Estimated by a model fitted to DFT

wurtzite AlN (P63mc), P on N's site next to Se on N's site / estimated HSE06 / E$_{b}$ (> 0 is attractive) for P$_{\mathrm{N}}^{+}$ + Se$_{\mathrm{N}}^{+}$ -> (P$_{\mathrm{N}}$–Se$_{\mathrm{N}}$)$^{2+}$: -0.19 eV
indium phosphide, Sn-Al pair (Sn$_{\mathrm{In}}$–Al$_{\mathrm{In}}$) / ML-estimated HSE06 / E$_{b}$ (> 0 is attractive) for neutral pair from neutral constituents: -0.02 eV
beta-Si3N4 (P63/m), P on Si's site next to Sr on Si's site / estimated HSE06 / E$_{b}$ (> 0 is attractive) for P$_{\mathrm{Si}}^{+}$ + Sr$_{\mathrm{Si}}^{-}$ -> (P$_{\mathrm{Si}}$–Sr$_{\mathrm{Si}}$)$^{0}$: 1.34 eV
diamond-cubic Ge (Fd-3m), Ga on Ge's site next to Ru on Ge's site / ML-HSE06 / E$_{b}$ (> 0 is attractive) for Ga$_{\mathrm{Ge}}^{-}$ + Ru$_{\mathrm{Ge}}^{2+}$ -> (Ga$_{\mathrm{Ge}}$–Ru$_{\mathrm{Ge}}$)$^{+}$: 0.79 eV
zinc-blende GaAs (F-43m), Be on Ga's site next to F on As's site / estimated HSE06 / E$_{b}$ (> 0 is attractive) for E$_{F}$ at the VBM: 1 eV
2H-molybdenum disulphide, Cl-Cl pair (Cl$_{\mathrm{i}}$–Cl$_{\mathrm{S}}$) / ML-predicted HSE06 / E$_{b}$ (> 0 is attractive) for neutral pair from neutral constituents: 0.82 eV
zinc telluride, Ni-Y pair (Ni$_{\mathrm{i}}$–Y$_{\mathrm{Zn}}$) / ML-HSE06 / E$_{b}$ (> 0 is attractive) for neutral pair from neutral constituents: 0.2 eV
anatase titanium dioxide (I4$_{1}$/amd, #141), vacancy-Lu pair (Va$_{\mathrm{O}}$–Lu$_{\mathrm{Ti}}$) / ML-estimated HSE06 / E$_{b}$ (> 0 is attractive) for Lu$_{\mathrm{Ti}}^{0}$ + Va$_{\mathrm{O}}^{2+}$ -> (Lu$_{\mathrm{Ti}}$–Va$_{\mathrm{O}}$)$^{2+}$: -0.07 eV